Surrogate-model predictions

- BaNbO3(110) (Pm-3m)/Tl(0001) (P63/mmc) junction: ML-r²SCAN+rVV10 work of separation 0.64 J/m²
- Ir(001)/MoN-ended MoN(11−20): ML-r²SCAN+rVV10 (remark: this method has passed no lab check, and failed one on pairs that react) work of separation 4.43 J/m²
- Al(111) (Fm-3m)/RuGa2(001) (Fddd) junction: ML-r²SCAN+rVV10 (remark: this method failed a lab check: work of separation) work of separation 3.11 J/m²
- Ru(0001) on CaO(110) (rock salt structure): ML-r²SCAN+rVV10 (remark: this method failed a lab check: a work of adhesion's change between two substrates) work of separation 1.62 J/m²
- PrMg2(111) (Fd-3m)/TiTc(100) (Pm-3m) junction: ML-r²SCAN+rVV10 work of separation 3.52 J/m²
- R-3 Mo3Te4(01-12) on Fm-3m Ni(100): ML-r²SCAN+rVV10 work of separation 1.42 J/m²
- Mo3Ge(110) (Pm-3n)/W(110) (Pm-3n) junction: ML-r²SCAN+rVV10 work of separation 6.8 J/m²
- Cu3Al(100) (Pmmn)/Zr(0001) (P63/mmc) junction: ML-r²SCAN+rVV10 work of separation 3.58 J/m²
- ZnGa2O4(110) (Fd-3m)/LaLuO3(100) (Pnma) junction: ML-r²SCAN+rVV10 work of separation 2.64 J/m²
- Hf(0001)/SnO(001): ML-r²SCAN+rVV10 (remark: this method failed a lab check: a work of adhesion's change between two substrates) work of separation 1.55 J/m²
- Ta2N(11-2-1) (P-31m)/Na(110) (Im-3m) junction: ML-r²SCAN+rVV10 work of separation 1.24 J/m²
- InTe(111) (Fm-3m)/WSi2(101) (I4/mmm) junction: ML-r²SCAN+rVV10 work of separation 1.28 J/m²
- PdAs2(110) (Pa-3)/Sn(110) (I41/amd) junction: ML-r²SCAN+rVV10 work of separation 1.46 J/m²
- P42/mnm ZnF2(101) on I4/mmm Sr4P2O(101): ML-r²SCAN+rVV10 work of separation 1.63 J/m²
- LiAlGe(110) (F-43m)/NaBr(110) (Fm-3m) junction: ML-r²SCAN+rVV10 work of separation 0.66 J/m²
- Cr2AlC(0001) (P63/mmc)/LaSeF(0001) (P63/mmc) junction: ML-r²SCAN+rVV10 (remark: this method failed a lab check: work of separation) work of separation 1.19 J/m²
- YSi2(103) (I41/amd)/Ag2ZnSnS4(001) (I-42m) junction: ML-r²SCAN+rVV10 (remark: this method failed a lab check: work of separation) work of separation 0.88 J/m²
- Sr2GeSe4(010) (Ama2)/Ga7Te10(01-12) (R32) junction: ML-r²SCAN+rVV10 work of separation 0.59 J/m²
- Au(111) (Fm-3m)/Ca2SiO4(010) (Pnma) junction: ML-r²SCAN+rVV10 (remark: this method failed a lab check: work of separation) work of separation 0.7 J/m²
- ScPd3(111) (Pm-3m)/Cu3Al(001) (Pmmn) junction: ML-r²SCAN+rVV10 work of separation 3.36 J/m²
- ZrO2(100) (Pca21)/LiOH(001) (P4/nmm) junction: ML-r²SCAN+rVV10 work of separation 0.95 J/m²
- NbP(101) (I41md)/MgBr2(0001) (P-3m1) junction: ML-r²SCAN+rVV10 (remark: this method failed a lab check: work of separation) work of separation 0.24 J/m²
- Nb(110) (Im-3m)/CuGaS2(101) (I-42d) junction: ML-r²SCAN+rVV10 (remark: this method failed a lab check: work of separation) work of separation 2.68 J/m²
- Fm-3m Rh(110) on Pbcn AlTaO4(010): ML-r²SCAN+rVV10 (remark: this method failed a lab check: work of separation) work of separation 1.45 J/m²